Estimated by a model fitted to DFT

## ZnTe (F-43m), Sc migration by the vacancy mechanism, zinc-blende, on Zn's site, paired with a vacancy of Zn, charge -1
ML-DFT-r2SCAN results
migration barrier: 1.34 eV

## zinc blende BAs, hydrogen interstitial migration, q = -1
ML-estimated DFT-r2SCAN results
migration barrier: 1.1 eV

## zircon-type ZrSiO₄, vacancy-assisted diffusion of substitutional carbon on oxygen sites, q = 0
estimated DFT-r2SCAN results
migration barrier: 2.18 eV

## bixbyite Sc₂O₃, vacancy-assisted diffusion of substitutional hafnium on scandium sites, q = -2
surrogate DFT-r2SCAN results
migration barrier: 3.01 eV